Within ML-r²SCAN, a neutral In vacancy in In2CdSiS4 [Pmn21] (In-rich) is found to have a formation energy E_f of 0.76 eV.
Within ML-r²SCAN, a neutral vacancy on the U sublattice in hexagonal UCrC2 [P63/mmc, no. 194] (U-rich growth conditions) is found to have a formation energy E_f of 4.09 eV.
A neutral vacancy on the O sublattice in rhombohedral Sr2ZrTeO6 [R-3, no. 148] (O-rich growth conditions) was studied in ML-HSE06, where its formation energy E_f equals 3.88 eV.
Within ML-r²SCAN, a neutral vacancy on the O sublattice in tetragonal Ta2CrBRu2O14 [I-4m2, no. 119] (O-rich growth conditions) is found to have a formation energy E_f of 1.13 eV.